Surrogate-model predictions

formula	functional	remark	result
film of Ag2SiO3 (011) (P212121) on RbYS2 (10-14) (R-3m)	ML-estimated r2SCAN+rVV10	-	work per unit area to separate the interface into two free surfaces 1.2 J/m^2
film of PtTe (0001) (R-3m) on Ru2Si (001) (Pnma)	ML-estimated r2SCAN+rVV10	-	work per unit area to separate the interface into two free surfaces 1.6 J/m^2
Fm-3m Rb2PtCl6(111) on R-3m TlErS2(0001)	ML-estimated r2SCAN+rVV10	-	work per unit area to separate the interface into two free surfaces 0.2 J/m^2
NiAl (110) on top of Li2CO3 (001)	ML-estimated r2SCAN+rVV10	this method failed a lab check: a work of adhesion's change between two substrates	reversible work per unit area to separate the interface into two free surfaces 0.4 J/m^2
Tl (0001) on top of Ni2Si (100)	ML-estimated r2SCAN+rVV10	this method has passed no lab check, and failed one on pairs that react	reversible work per unit area to separate the interface into two free surfaces 1.7 J/m^2
film of Cu3Al (100) (Pmmn) on LiTl (110) (Pm-3m)	ML-estimated r2SCAN+rVV10	-	work per unit area to separate the interface into two free surfaces 1.7 J/m^2
Imma MgB7(011) on Pnnm RuSb2(010)	ML-estimated r2SCAN+rVV10	-	work per unit area to separate the interface into two free surfaces 1.9 J/m^2
film of K (110) (Im-3m) on BiAlO3 (11-20) (R3c)	ML-estimated r2SCAN+rVV10	this method failed a lab check: work of separation	work per unit area to separate the interface into two free surfaces 1 J/m^2
I-42d ZnSnP2(110) on Fm-3m KH(110)	ML-estimated r2SCAN+rVV10	-	work per unit area to separate the interface into two free surfaces 1.3 J/m^2
film of Ni3P (110) (I-4) on Ba5Sb4 (100) (Cmce)	ML-estimated r2SCAN+rVV10	this method failed a lab check: work of separation	work per unit area to separate the interface into two free surfaces 1.6 J/m^2
film of In (101) (I4/mmm) on Pd3Te2 (010) (Cmcm)	ML-estimated r2SCAN+rVV10	-	work per unit area to separate the interface into two free surfaces 1.7 J/m^2
film of V8N (100) (P42/mnm) on KSmS2 (10-14) (R-3m)	ML-estimated r2SCAN+rVV10	this method failed a lab check: work of separation	work per unit area to separate the interface into two free surfaces 1.9 J/m^2
film of SrGa4 (101) (I4/mmm) on Pd4Se (100) (P-421c)	ML-estimated r2SCAN+rVV10	-	work per unit area to separate the interface into two free surfaces 3.5 J/m^2
film of NbPd3 (112) (I4/mmm) on PtF4 (100) (Fdd2)	ML-estimated r2SCAN+rVV10	this method failed a lab check: work of separation	work per unit area to separate the interface into two free surfaces 2.8 J/m^2
film of Ti3Al (0001) (P63/mmc) on Co (0001) (P63/mmc)	ML-estimated r2SCAN+rVV10	-	work per unit area to separate the interface into two free surfaces 4.8 J/m^2
film of Pt2Si (100) (I4/mmm) on Nb5Se4 (110) (I4/m)	ML-estimated r2SCAN+rVV10	-	work per unit area to separate the interface into two free surfaces 1.5 J/m^2
film of ZrRh3 (100) (Pm-3m) on MnIr (112) (P4/mmm)	ML-estimated r2SCAN+rVV10	-	work per unit area to separate the interface into two free surfaces 4.5 J/m^2
film of HfS2 (0001) (P-3m1) on MgO2H2 (0001) (P-3m1)	ML-estimated r2SCAN+rVV10	-	work per unit area to separate the interface into two free surfaces 0.3 J/m^2
film of CaSnO3 (10-14) (R-3) on Ga2AsP (112) (P-4m2) [zincblende (110)]	ML-estimated r2SCAN+rVV10	-	work per unit area to separate the interface into two free surfaces 1.4 J/m^2
film of Ni2Si (100) (Pnma) on Si (111) (Fd-3m)	ML-estimated r2SCAN+rVV10	this method failed a lab check: work of separation	work per unit area to separate the interface into two free surfaces 4 J/m^2
film of PdGe (101) (Pnma) on HoHg (111) (Pm-3m)	ML-estimated r2SCAN+rVV10	-	work per unit area to separate the interface into two free surfaces 2.7 J/m^2
film of Dy (10-10) (P63/mmc) on VIr3 (110) (Pm-3m)	ML-estimated r2SCAN+rVV10	-	work per unit area to separate the interface into two free surfaces 4.9 J/m^2
film of YIr2 (111) (Fd-3m) on CoSi2 (110) (Fm-3m)	ML-estimated r2SCAN+rVV10	-	work per unit area to separate the interface into two free surfaces 3.8 J/m^2
film of Cu (100) (Fm-3m) on MgAg (100) (Pm-3m)	ML-estimated r2SCAN+rVV10	-	work per unit area to separate the interface into two free surfaces 2.3 J/m^2
film of Sb2Te (0001) (P-3m1) on Ti5Si3 (10-11) (P63/mcm)	ML-estimated r2SCAN+rVV10	-	work per unit area to separate the interface into two free surfaces 2.3 J/m^2
film of BaPd (111) (Cmcm) on MoTe2 (0001) (P63/mmc)	ML-estimated r2SCAN+rVV10	this method failed a lab check: work of separation	work per unit area to separate the interface into two free surfaces 0.8 J/m^2
film of MnGa (001) (P4/mmm) on Al (111) (Fm-3m)	ML-estimated r2SCAN+rVV10	-	work per unit area to separate the interface into two free surfaces 3.3 J/m^2
film of Cr2AlC (10-10) (P63/mmc) on BaSnO3 (110) (Pm-3m)	ML-estimated r2SCAN+rVV10	this method failed a lab check: work of separation	work per unit area to separate the interface into two free surfaces 1.9 J/m^2
film of Sr3SnO (100) (Pm-3m) on SrO (100) (Fm-3m)	ML-estimated r2SCAN+rVV10	this method failed a lab check: work of separation	work per unit area to separate the interface into two free surfaces 1.1 J/m^2
film of SrPd5 (0001) (P6/mmm) on NbSi2 (10-11) (P6222)	ML-estimated r2SCAN+rVV10	-	work per unit area to separate the interface into two free surfaces 4.1 J/m^2
film of SrMnO3 (110) (Pm-3m) on GaSb (110) (F-43m)	ML-estimated r2SCAN+rVV10	-	work per unit area to separate the interface into two free surfaces 1.1 J/m^2
film of Bi2SiO5 (110) (Cmc21) on Ca3WO6 (010) (P21/c)	ML-estimated r2SCAN+rVV10	-	work per unit area to separate the interface into two free surfaces 1.4 J/m^2